| Crystal | Space group | Case | Theory | Remark | Result |
|---|---|---|---|---|---|
| AgCdPO4 | P21/c | interstitial Cd | ML-r2SCAN with HSE06 band edges | further charges may be stable | transition level ε(+1/0) measured from the VBM 2.13 eV |
| Pd2FeNi12Ta8B6 | Fm-3m | - | ML-r2SCAN meta-GGA | - | B0 255 GPa |